{"formula": "two-layer VRhS4 slab", "xc": "ML-r2SCAN+rVV10", "remark": "this method failed a lab check", "energy per unit area required to separate the layers [J/m2]": 0.372}
{"formula": "two-layer NbTe2Br2 slab", "xc": "ML-r2SCAN+rVV10", "remark": "this method failed a lab check", "energy per unit area required to separate the layers [J/m2]": 0.239}